Estimated by a model fitted to DFT

estimated r2SCAN+rVV10 run on TiAlN2(001) [rock salt (100)]/ZnTe(110) stack (remark: this method failed a lab check: work of separation) finished: work of separation = 0.88 J/m²
estimated r2SCAN+rVV10 run on Re(0001) bonded to LaPO4(010) (remark: this method failed a lab check: a work of adhesion's change between two substrates) finished: work of separation = 0.64 J/m²